A fitted model's guesses.

ML-r2SCAN gives an isolated Co solute atom in Zn in I4/mmm a heat of solution ΔH_sol from the pure element of 0.4 eV. ML-HSE06 gives Ca3BiCr2Ti2O12 in Pm a predicted band gap Eg of 0.9 eV. ML-r2SCAN gives amorphous SiO2/HfO2 with a mixed-oxide dipole layer (75% Zr, 25% Mg) (remark: a learned potential made the glass; this method failed a lab check; the HfO2 is largely crystalline) a threshold voltage shift of -0.14 V. ML-r2SCAN predicts that Zn2ZrGeN4 in P21/c has a predicted band gap Eg of 2.3 eV. ML-r2SCAN gives a (130) slab of Ti2TcAl in Cmcm a work function φ of 4.1 eV. ML-r²SCAN+rVV10 predicts that paired Sn-on-Pb and Pb-on-Sn antisites in PbSn2O3 in Pcca (charge: 0) has an energy required to interchange two atoms on nearby lattice sites of 0.7 eV. ML-r²SCAN+U predicts that Al2I3 in R-3c (remark: without LO-TO splitting) has a highest optical phonon frequency at Γ of 395 1/cm. ML-r²SCAN+rVV10 predicts that InAsO4 in Pnma has a predicted band gap Eg of 2.8 eV. ML-r²SCAN+rVV10 with HSE06 band edges gives the ZnCN2(100) [I-42d]/ZnTe(100) [F-43m] interface a valence band discontinuity ΔEv (positive if higher in ZnCN2) of -1.9 eV. ML-r2SCAN predicts that paired Bi-on-V and V-on-Bi antisites in V3Bi in I-42m (charge: 0) has an energy required to interchange two atoms on nearby lattice sites of 2.5 eV. ML-r²SCAN+rVV10 with HSE06 band edges predicts that H at an interstitial site (H_i) in AgFe2GaTe4 in I-42m (in the growth that favours it most) (remark: further charges may be stable) has a defect formation energy at mid-gap of 1.5 eV. ML-HSE06 predicts that amorphous Si46Ta40Y14 oxynitride with 38% N (remark: a learned potential made the glass) has a predicted electronic band gap taking tail states into account of 3.5 eV. ML-r2SCAN predicts that Nb5V5Si6 in Pm has an unscreened plasma frequency of 2.2 eV. ML-r²SCAN with HSE06 band edges predicts that the Hf2Pd–Cd2SeTe(001) interface (remark: this method failed a lab check) has an n-type Schottky barrier height of -0.1 eV. ML-r²SCAN, quasi-harmonic to first order gives RbYSc4Zr2N8 in R-3m a mean linear thermal expansion coefficient at 300 K from r2SCAN of 10 ppm/°C. ML-r²SCAN+rVV10 predicts that a Zr5Ge3(10-10) [P63/mcm]/Ca2Ta2O7(100) [Fd-3m] junction (remark: this method failed a lab check) has an interface separation energy of 2.2 J m-2.